Approximate values: calculated results with some random noise added.

Evaluating the hole barrier from GaGeTe into Ta₃N₅ for GaGeTe(0001)/Ta₃N₅(001) with approximate r2SCAN+rVV10 with HSE06 band edges gives 0.72 eV.
For C2/c LaNbO4(22-1) on I41/a SrMoO4(112), the hole barrier from LaNbO₄ into SrMoO₄ expected from approximate r2SCAN+rVV10 with HSE06 band edges is 0.53 eV.
Estimated electron SBH shift for As_Si at the a-Ti₀.₅₀Si₀.₅₀/Si contact (plane 2, site 1, 4 Si neighbours, wide sample 3) (approximate r2SCAN (Ansatz, unrelaxed)): about -0.2 eV.
If you need the n-type barrier height for the ErAu/Ge(110) interface (remark: this method failed its lab check; 4f levels left out), approximate r2SCAN with HSE06 band edges gives 0.42 eV.
The approximate hybrid DFT (HSE06) prediction for the association energy (energy released on pairing) for neutral defects of interstitial O next to interstitial O in 4H-SiC (P63mc) is 1.22 eV.
